{"compound": "ZrCd28Te15Se9S7", "space_group": "P1", "method": "ML-r2SCAN + SOC", "conduction-band spin splitting [meV]": 0.0}
{"compound": "SrZr(AsO4)2", "space_group": "C2/m", "method": "ML-r2SCAN + SOC", "conduction-band spin splitting [meV]": 0.0}
{"compound": "Rb4Nb2O7", "space_group": "C2/m", "method": "ML-r2SCAN + SOC", "conduction-band spin splitting [meV]": 0.0}
{"compound": "Rb2BaSn2S4", "space_group": "C2/m", "method": "ML-r2SCAN + SOC", "conduction-band spin splitting [meV]": 0.0}
{"compound": "RbNbFeAg3S6", "space_group": "I4/mcm", "method": "ML-r2SCAN + SOC", "conduction-band spin splitting [meV]": 0.0}
{"compound": "cesium thorate (Cs2ThO3)", "space_group": "C2/m", "method": "ML-r2SCAN + SOC", "conduction-band spin splitting [meV]": 0.0}
{"compound": "NaAl(SeO4)2", "space_group": "C2/m", "method": "ML-r2SCAN + SOC", "conduction-band spin splitting [meV]": 0.0}
{"compound": "RbSnF5", "space_group": "C2/c", "method": "ML-r2SCAN + SOC", "conduction-band spin splitting [meV]": 0.0}
{"compound": "C10H11I4GaO2", "space_group": "Cmc21", "method": "ML-r2SCAN + SOC", "conduction-band spin splitting [meV]": 0.9}
{"compound": "Sr2Ni(BO3)2", "space_group": "R-3m", "method": "ML-r2SCAN + SOC", "conduction-band spin splitting [meV]": 0.0}
{"compound": "HfNCl", "space_group": "P4/nmm", "method": "ML-r2SCAN + SOC", "conduction-band spin splitting [meV]": 0.0}
{"compound": "LiLaPtSn", "space_group": "F-43m", "method": "ML-r2SCAN + SOC", "conduction-band spin splitting [meV]": 0.7}
{"compound": "Cd9Bi2S9O9", "space_group": "Pc", "method": "ML-r2SCAN + SOC", "conduction-band spin splitting [meV]": 1.0}
{"compound": "Be2SnSiAs4", "space_group": "I-4", "method": "ML-r2SCAN + SOC", "conduction-band spin splitting [meV]": 0.1}
{"compound": "K2BaCaSb2", "space_group": "Pmc21", "method": "ML-r2SCAN + SOC", "conduction-band spin splitting [meV]": 0.0}
{"compound": "Sn5H5I2Br3O5", "space_group": "Pmn2_1", "method": "ML-r2SCAN + SOC", "conduction-band spin splitting [meV]": 21.0}
{"compound": "AuErO2", "space_group": "Pbcn", "method": "ML-r2SCAN + SOC", "conduction-band spin splitting [meV]": 0.0}
{"compound": "Na3Lu2IrO6", "space_group": "R3m", "method": "ML-r2SCAN + SOC", "conduction-band spin splitting [meV]": 3.5}
{"compound": "NaAcS2", "space_group": "R-3m", "method": "ML-r2SCAN + SOC", "conduction-band spin splitting [meV]": 0.0}
{"compound": "C5HF4O", "space_group": "P2_1", "method": "ML-r2SCAN + SOC", "conduction-band spin splitting [meV]": 0.0}
{"compound": "RbAgCdCl4", "space_group": "P2_1/m", "method": "ML-r2SCAN + SOC", "conduction-band spin splitting [meV]": 0.0}
{"compound": "C8H4Cu3IAs8", "space_group": "C2/m", "method": "ML-r2SCAN + SOC", "conduction-band spin splitting [meV]": 0.0}
{"compound": "Li6NIBr2", "space_group": "C2/m", "method": "ML-r2SCAN + SOC", "conduction-band spin splitting [meV]": 0.0}
{"compound": "ThH2F2", "space_group": "P2_1", "method": "ML-r2SCAN + SOC", "conduction-band spin splitting [meV]": 29.1}
{"compound": "Rb3Li2Cl5", "space_group": "Immm", "method": "ML-r2SCAN + SOC", "conduction-band spin splitting [meV]": 0.0}
{"compound": "Hg2SbCl2", "space_group": "P2_1/c", "method": "ML-r2SCAN + SOC", "conduction-band spin splitting [meV]": 0.0}
{"compound": "Rb2TlCd2F7", "space_group": "I4/mmm", "method": "ML-r2SCAN + SOC", "conduction-band spin splitting [meV]": 0.0}
{"compound": "Na2TiSe3", "space_group": "C2/m", "method": "ML-r2SCAN + SOC", "conduction-band spin splitting [meV]": 0.0}
{"compound": "Y2Mg6SiSb2O16", "space_group": "Cm", "method": "ML-r2SCAN + SOC", "conduction-band spin splitting [meV]": 0.0}
{"compound": "CsCa2Cl5", "space_group": "I4/mcm", "method": "ML-r2SCAN + SOC", "conduction-band spin splitting [meV]": 0.0}
{"compound": "PbSnSe3", "space_group": "Pnma", "method": "ML-r2SCAN + SOC", "conduction-band spin splitting [meV]": 0.0}
{"compound": "ScAlSe3", "space_group": "Pna2_1", "method": "ML-r2SCAN + SOC", "conduction-band spin splitting [meV]": 0.2}